Surrogate-model predictions

We ran ML-estimated HSE06 on the H_i–Na_B pair in cubic boron arsenide (F-43m, no. 216) (remark: shallow levels aren't counted) and found that its transition level above valence band (+1/0) is 0.41 eV.
When the Al_Si–Ag_Si pair in silicon-I is calculated with ML-predicted HSE06 (remark: shallow levels aren't counted), the transition level above valence band (0/-1) is 0.62 eV.
When the N_i–As_O pair in cuprite cuprous oxide is calculated with estimated HSE06 (remark: shallow levels aren't counted), the transition level above valence band (+1/0) is 0.86 eV.
When the Sn_i–As_Sn pair in tetragonal rutile tin dioxide is calculated with ML-estimated HSE06 (remark: shallow levels aren't counted), the transition level above valence band (+5/+3) is 0.67 eV.
We ran surrogate HSE06 on the N_i–V_Ga pair in monoclinic gallium oxide (remark: shallow levels aren't counted) and found that its transition level above valence band (+1/0) is 1.58 eV.
We ran surrogate HSE06 on C on O's site next to a vacancy of La in hexagonal La2O3 (P-3m1) (remark: shallow levels aren't counted) and found that its transition level above valence band (+3/+1) is 2.93 eV.
We ran ML-predicted HSE06 on the Cu_i–V_Zn pair in wurtzite zinc oxide (remark: shallow levels aren't counted) and found that its transition level above valence band (0/-1) is 1.87 eV.
When the Mn_i–S_O pair in ferroelectric orthorhombic hafnium oxide is calculated with ML-HSE06 (remark: shallow levels aren't counted), the transition level above valence band (+5/+3) is 1.47 eV.
When the P_N–Nb_Si pair in beta-silicon nitride is calculated with ML-HSE06 (remark: shallow levels aren't counted), the transition level above valence band (-1/-2) is 5.37 eV.
We ran ML-estimated HSE06 on the Sb_In–As_O pair in IGZO (InGaZnO4) (P2/m, no. 10) (ordered alloy) (remark: shallow levels aren't counted) and found that its transition level above valence band (+7/+5) is 0.44 eV.
When the Zn_Y–Sn_Y pair in cubic yttrium oxide is calculated with estimated HSE06 (remark: shallow levels aren't counted), the transition level above valence band (0/-2) is 4.17 eV.
When the Ti_Si–Cu_Hf pair in zircon-type hafnium silicate is calculated with ML-predicted HSE06 (remark: shallow levels aren't counted), the transition level above valence band (+1/0) is 0.41 eV.
We ran ML-predicted HSE06 on Ca on In's site next to interstitial Na in bixbyite In2O3 (Ia-3) (remark: shallow levels aren't counted) and found that its transition level above valence band (+1/0) is 0.32 eV.
When the V_Ga–Lu_Ga pair in wurtzite gallium nitride is calculated with ML-HSE06 (remark: shallow levels aren't counted), the transition level above valence band (0/-1) is 1.41 eV.
When interstitial vanadium complexed with interstitial Co in diamond (carbon) is calculated with ML-estimated HSE06 (remark: shallow levels aren't counted), the transition level above valence band (0/-1) is 5 eV.
When the O_i–F_O pair in α-quartz silica is calculated with ML-predicted HSE06 (remark: shallow levels aren't counted), the transition level above valence band (+1/0) is 1.49 eV.